Estimates only: a machine-learned model predicted what each named method would give, and no value below is a calculation or measurement. Some random noise has been added.

Within ML-estimated HSE06, the defect-pair binding energy (all species neutral, positive for attraction) for substitutional Co on the Ge site with substitutional Ni on the Si site as its nearest neighbour in SiGe (F-43m) comes to about -0.1 eV.
Density functional theory with ML-estimated HSE06 puts the trap binding energy (last interstitial only, all species neutral, positive if trapped) for the complex formed when an interstitial W atom joins a vacancy with three B on neighbouring lattice sites in germanium at about 5.2 eV.
For reference, the ML-estimated HSE06 interstitial binding energy (relative to the existing neutral cluster and a distant neutral interstitial, positive if bound) for the defect in Ge made by adding a single Co interstitial to a cluster of two In substituted next to a vacancy is 1.83 eV.
Note on the Ba-on-Ge substitution as a nearest neighbour of interstitial Ag in SiGe (remark: all defects neutral): defect-pair binding energy with ML-estimated HSE06 is about 2.5 eV.
With exchange and correlation described by ML-estimated HSE06, the incremental binding energy (separate cluster and interstitial minus the combined complex, all neutral) for the complex formed when the Ru interstitial joins a complex of one vacancy and four Sn on adjoining lattice sites in germanium is about 1.97 eV.
In the ML-estimated HSE06 description of Zn substituting for Ge and Pt on the Si sublattice on neighbouring sites in SiGe, ordered as zinc blende (the real alloy is random), the neutral binding energy (referenced to the two isolated neutral defects, positive if pairing is favoured) is 0.6 eV.
In ML-estimated HSE06, the pair dissociation energy (energy needed to split the neutral pair into isolated neutral defects) associated with SiGe (F-43m) containing substitutional Sc on the Ge site and an interstitial Zr atom as nearest neighbours is 2.4 eV.
ML-estimated HSE06 | Ge (Fd-3m) containing F on a host lattice site and Sb on the Ge sublattice as nearest neighbours (remark: all defects neutral) | defect-defect binding energy | about 1.2 eV
